In$_{9}$Nb$_{3}$YO$_{12}$ (space group Cm, No. 8), (100) facet / ML-DFT (r2SCAN) / surface energy γ 0.25 J/m^2
Al$_{3}$InY$_{3}$ (space group C2/m, No. 12), neutral In vacancy, In-rich / ML-DFT (r2SCAN) / formation enthalpy 2.02 eV
Hf$_{2}$As (space group P6$_{3}$/mmc, No. 194), (10$\bar{1}$0) facet / ML-r²SCAN+rVV10 / E$_{vac}$ − E$_{F}$ 4.20 eV
NbHf$_{15}$O$_{32}$ (space group P1, No. 1) / ML-DFT (r2SCAN) / electronic dielectric permittivity ε$_{el}$ (r2SCAN meta-GGA) 4.76
Na3Cr(BO3)(PO4) (space group P21/m) / ML-r²SCAN+U / formation enthalpy -2.49 eV/atom
CaWO3 (space group R-3) / ML-r²SCAN+U (remark: without LO-TO splitting) / maximum zone-center phonon frequency (no LO-TO splitting) 688 cm⁻¹
Pb$_{31}$SnSe$_{16}$O$_{16}$ (space group P$\bar{1}$, No. 2) / ML-r²SCAN and r²SCAN+rVV10 / ε$_{∞}$ 10.4
Y2ZnSi2 (space group P4/mbm) / ML-DFT (r2SCAN) / formation enthalpy -0.74 eV/atom
YbRbSiTe$_{4}$ (space group P2$_{1}$, No. 4) / ML-DFT (r2SCAN) (remark: without LO-TO splitting) / maximum zone-center phonon frequency (no LO-TO splitting) 360 cm⁻¹
copper (space group P6$_{3}$/mmc, No. 194), interstitial Cu (Cu$_{\mathrm{i}}$) diffusion, path: the easiest / ML-r²SCAN on a learned potential's paths / migration barrier 0.04 eV
Au$_{2}$Ni (space group I4/mmm, No. 139) / ML-DFT (r2SCAN) / compression modulus 163 GPa
GaCuTeS (space group Cc, No. 9), N on the S site / ML-r²SCAN with HSE06 band edges (remark: further charges may be stable) / (-/0) charge transition level above the VBM 0.04 eV
ZnAs$_{2}$S$_{6}$ (space group C2/c, No. 15) / ML-DFT (r2SCAN) / valence-band hole effective mass 1.17 mₑ
Lu$_{5}$Ta$_{2}$GeAuS$_{8}$ (space group P$\bar{3}$m1, No. 164) / ML-rev-vdW-DF2 / estimated energy gap 0.00 eV
Ba2AlNbS6 (space group R-3m) / ML-DFT (r2SCAN) / estimated energy gap 0.25 eV
RhPt$_{6}$RuCu$_{8}$La$_{4}$ (space group R3, No. 146) / ML-DFT (r2SCAN) / estimated energy gap 0.00 eV
ordered Mg$_{0.8}$Cd$_{0.2}$S (space group R3m, No. 160), neutral S vacancy, S-rich / ML-DFT (r2SCAN) / formation enthalpy 3.06 eV
1L MoS$_{2}$ contacted by IrO$_{2}$(110) / ML-r²SCAN+rVV10 with HSE06 band edges (remark: this method failed a lab check) / Schottky barrier Φ$_{n}$ 1.25 eV
Rb9Cu9Mo2O24 (space group Cmcm), at 300 K / ML-r²SCAN+U / κ$_{L}$ (isotopically pure) 0.93 W m-1 K-1
Cs2Ba2CuO4 (space group P-3m1) / ML-r²SCAN+rVV10 / modulus of rigidity (G) 15.7 GPa
ZnY$_{2}$Se$_{3}$ (space group I4/mmm, No. 139) / ML-DFT (r2SCAN) / ω$_{p}$ 3.41 eV
ULi$_{12}$N$_{6}$ (space group R$\bar{3}$, No. 148), (21$\bar{3}$4) facet / ML-r²SCAN+rVV10 / ionization potential 2.81 eV
In2TeI6 (space group C2/m) / ML-r²SCAN+rVV10 / estimated energy gap 1.61 eV
1L WS$_{2}$ contacted by NiSi$_{2}$(110) / ML-r²SCAN+rVV10 / work of separation without relaxation 0.36 J/m^2
potassium fluoroborate (space group Pnma, No. 62) / ML-hybrid DFT (HSE06) / ε$_{∞}$ 1.86
amorphous Mo29P26Ge25Ti20 oxide / ML-r²SCAN+rVV10 (remark: a learned potential made the glass) / mass density (ρ) 3.73 g/cm^3
Ni3TaPd4 (space group P4/mmm) / ML-DFT (r2SCAN) / bulk resistivity at room temperature 20.7 μΩ·cm
AuIr$_{2}$TaRh$_{2}$ (space group P4/mmm, No. 123) / ML-DFT (r2SCAN) / bulk resistivity at room temperature 13.9 μΩ·cm
NaCaBiMoO6 (space group P2_1), temperature: 300 / ML-DFT (r2SCAN) / average lattice thermal conductivity κ$_{L}$ at 300 K without isotope scattering (Boltzmann transport equation, r2SCAN) 1.43 W m-1 K-1
WCu$_{4}$O$_{5}$ (space group C2/m, No. 12) / ML-DFT (r2SCAN) / modulus of rigidity (G) 24.2 GPa
C$_{6}$H$_{6}$ONBr (space group P2$_{1}$, No. 4) / ML-r²SCAN+rVV10 / electron band mass 4.6 mₑ
Pt$_{4}$NiFe$_{5}$ (space group P4/mmm, No. 123) / ML-DFT (r2SCAN) / ω$_{p}$ 6.22 eV